compound	space group	system	theory	swap energy ΔE$_{swap}$ for two nearby atoms [eV]
SrPb2(BO3)2	P-3	Sr and Pb on each other's sites, charge: 0	ML-r2SCAN	0.90
Ba$_3$Pb$_2$ThO$_9$	P$\bar{3}$m1	Ba–Pb antisite pair, charge: 0	ML-r2SCAN	3.62